Compound	Symmetry	Case	Theory	Remark	(1-/0) thermodynamic transition level above the valence band edge [eV]
orthorhombic ThZrO4	Cmmm	Vac_Zr center	ML-r²SCAN with HSE06 band edges	further charges may be stable	1.24
orthorhombic Ru2Ge3	-	Li_Ge center	ML-r²SCAN with HSE06 band edges	further charges may be stable	0.00
Na3BP2	P21/c	O on P's site	ML-HSE06	further charges may be stable	2.17
Hf3ZrO8	I-42m	Nb on Zr's site	ML-HSE06	further charges may be stable	4.44
orthorhombic Mg2VN3	Cmce	N_i center	ML-HSE06	further charges may be stable	2.03
tetragonal SbGa2S4	P4/nnc	N_S center	ML-r²SCAN with HSE06 band edges	further charges may be stable	0.69
orthorhombic bismuth trifluoride	-	Bi_i center	ML-r²SCAN with HSE06 band edges	further charges may be stable	4.87
trigonal Rb2RhF6	P-3m1	Rb_F center	ML-HSE06	further charges may be stable	2.64